A fitted model's guesses for real and hypothetical materials (not simulated directly)

When orthorhombic Sc3HfCN4 in Cmmm is calculated with ML-r2SCAN, the ρ_calc is 6.05 g cm⁻³.
When triclinic C20H28CoNa2O26 in P-1 is calculated with ML-r²SCAN+U+rVV10 shifted to the HSE06 gap, the direct absorption coefficient at 589 nm is 0.0 per μm.
We ran ML-r²SCAN+rVV10 on tetragonal K2TcBr5Cl in I4mm and found that its energy spacing of the two uppermost valence bands is 0.016 eV.
We ran ML-r2SCAN on orthorhombic CaNi5Pd2 in Immm (remark: probably metallic, and in good metals electrons carry most of the heat) and found that its κ_ph,min is 1.00 W/(m K).
We ran ML-r2SCAN on monoclinic HfAg3Zn in P21/m and found that its R(633 nm) is 59.3 %.
We ran ML-r2SCAN on monoclinic LiRaB3S6 in Cc (at 300 kelvin) and found that its coherences' conductivity κ_C as a percentage of total lattice thermal conductivity is 26.9.
When tetragonal InAlGe in I41md is calculated with ML-r2SCAN, the ZPE is 29.1 meV per atom.
We ran ML-r2SCAN on tetragonal Mg2BeZn2Te5 in I-4m2 and found that its highest e_31,f under substrate clamping is 0.072 C/m2.